Estimated by a model fitted to DFT

According to surrogate r2SCAN+rVV10, P42/mnm Ti2N(111) on P63/m Nb3S4(10-10) has a work of separation of 2.7 J/m².

According to surrogate r2SCAN+rVV10, a film of monoclinic TaSe3(001) on perovskite GdScO3(110) (remark: this method failed a lab check: work of separation) has a work of separation of 0.7 J/m².

At the surrogate r2SCAN+rVV10 level, a film of orthorhombic ZrSi(010) on vacancy-ordered double perovskite Cs2ZrCl6(100) (remark: this method failed a lab check: work of separation) shows a work of separation of 0.2 J/m².

According to surrogate r2SCAN+rVV10, P63/mmc BN(0001) on Pnma Ca2Ge(100) has a work of separation of 0.3 J/m².

At the surrogate r2SCAN+rVV10 level, a film of L10 MnPt(101) on zircon-type NbBO4(110) (remark: this method failed a lab check: work of separation) shows a work of separation of 1.7 J/m².

According to surrogate r2SCAN+rVV10, a film of monoclinic Nb2Se(001) on rhombohedral RbHoO2(10-11) (remark: this method failed a lab check: work of separation) has a work of separation of 0.9 J/m².

According to surrogate r2SCAN+rVV10, a film of hexagonal Zr5Si3(10-10) on δ-NbN(100) has a work of separation of 3.2 J/m².

At the surrogate r2SCAN+rVV10 level, P63/mmc Ti(0001) on Fm-3m NaBr(110) (remark: this method failed a lab check: work of separation) shows a work of separation of 0.8 J/m².

According to surrogate r2SCAN+rVV10, a film of monoclinic MoO2(100) on hexagonal Cr2AlC(0001) has a work of separation of 3 J/m².

At the surrogate r2SCAN+rVV10 level, a film of C40 TaGe2(10-10) on α-Ti2Se(100) shows a work of separation of 3.3 J/m².

At the surrogate r2SCAN+rVV10 level, a film of α-Pt2Si(101) on D0a TaNi3(010) shows a work of separation of 3.9 J/m².

According to surrogate r2SCAN+rVV10, a film of hexagonal Tb(10-10) on bcc Li(110) has a work of separation of 1.4 J/m².

At the surrogate r2SCAN+rVV10 level, a film of CsCl-type NdZn(111) on trigonal Ni2In3(01-11) shows a work of separation of 2.3 J/m².

According to surrogate r2SCAN+rVV10, a film of tetragonal VNi3(101) on hexagonal Co(10-11) has a work of separation of 5.1 J/m².

At the surrogate r2SCAN+rVV10 level, Pm-3m TbHg(100) on I4/mcm Ni2B(110) shows a work of separation of 4.1 J/m².

At the surrogate r2SCAN+rVV10 level, Cu(111) on SrSnO3(001) (orthorhombic perovskite structure) (remark: this method failed a lab check: a work of adhesion's change between two substrates) shows a work of separation of 1.6 J/m².

At the surrogate r2SCAN+rVV10 level, a film of L12 ScRh3(100) on cubic SnTe(100) (remark: this method failed a lab check: work of separation) shows a work of separation of 3 J/m².

At the surrogate r2SCAN+rVV10 level, Pm-3n Mo3Ge(100) on Pm-3m HoTl(110) shows a work of separation of 3 J/m².

According to surrogate r2SCAN+rVV10, a film of fluorite CaF2(111) on cubic Xe(111) has a work of separation of 0.1 J/m².

According to surrogate r2SCAN+rVV10, a film of cubic BaSe(100) on orthorhombic Al2TiO5(010) has a work of separation of 0.6 J/m².

At the surrogate r2SCAN+rVV10 level, Rh(111) on SnO(001) (litharge structure) (remark: this method failed a lab check: a work of adhesion's change between two substrates) shows a work of separation of 2.1 J/m².

According to surrogate r2SCAN+rVV10, a film of trigonal La2O2S(01-11) on rhombohedral NaTmS2(10-14) has a work of separation of 1.1 J/m².

According to surrogate r2SCAN+rVV10, a film of orthorhombic YSi(111) on bcc W(110) has a work of separation of 3.5 J/m².

At the surrogate r2SCAN+rVV10 level, a film of hexagonal SrPd5(10-10) on SiC(100) [F-43m] (remark: this method failed a lab check: work of separation) shows a work of separation of 4.8 J/m².

According to surrogate r2SCAN+rVV10, a film of cubic LuRh2(100) on orthorhombic MgTi2O5(110) (remark: this method failed a lab check: work of separation) has a work of separation of 2.2 J/m².

At the surrogate r2SCAN+rVV10 level, R-3 Y6WO12(01-12) on Fm-3m LuN(100) shows a work of separation of 1.2 J/m².

According to surrogate r2SCAN+rVV10, a film of hexagonal YB2(11-20) on rhombohedral RbHoO2(10-14) (remark: this method failed a lab check: work of separation) has a work of separation of 1.3 J/m².

According to surrogate r2SCAN+rVV10, P-3m1 BaMg2Sb2(10-11) on C2/m As2Te3(001) has a work of separation of 0.5 J/m².

According to surrogate r2SCAN+rVV10, a film of orthorhombic V6Si5(011) on mullite-type Bi2Al4O9(010) (remark: this method failed a lab check: work of separation) has a work of separation of 1.1 J/m².

At the surrogate r2SCAN+rVV10 level, a film of rhombohedral Ti8C5(0001) on bcc W(100) shows a work of separation of 5.4 J/m².

According to surrogate r2SCAN+rVV10, Pt(111) on MoO3(100) (remark: this method failed a lab check: a work of adhesion's change between two substrates) has a work of separation of 0.7 J/m².

At the surrogate r2SCAN+rVV10 level, a film of rhombohedral MgAl2Se4(0001) on trigonal HfSe2(0001) shows a work of separation of 0.3 J/m².